Estimates, from a fitted model

Columns: ML-estimated bulk modulus [GPa]; ML-estimated modulus of elasticity [gigapascals]; ML-estimated formation enthalpy [eV per atom]; ML-estimated point of fusion [K]
Li4Si3Rh4O14 = 126 163 -2.1 1545
CaMn7S12 = 61 75 -1.0 1259
Bi9Cl2 (P21/m) = 33.3 29.1 -0.25 605
CeTm2 = 34.3 48.6 -0.06 1377
Zn4As15 (I-43d) = 54 85 -0.13 914
Sr3Fe2Cu2Te2O5 = 81 98 -1.9 1510
Pr(HF)(ScF4)2F = 64 77 -3.9 996
ZrIn2Ni2Cl = 99 116 -0.70 1277